ML-r2SCAN+rVV10 predicts that Bi(0001) on MgO(110) (rock salt structure) has an interface spacing of 2.62 angstrom. ML-r2SCAN with spin–orbit coupling gives C2H9SiNO (space group Pnma) a spin-splitting coefficient α for conduction electrons of 0.0000 eV Å. ML-r2SCAN predicts that Ca2RhB (space group P4/mmm) has a reflectance (λ = 650 nm) of 49.7 %. ML-r2SCAN with HSE06 band edges predicts that Nb3In deposited on H-terminated diamond (110) (remark: this method failed a lab check) has a p-type barrier height of 0.32 eV.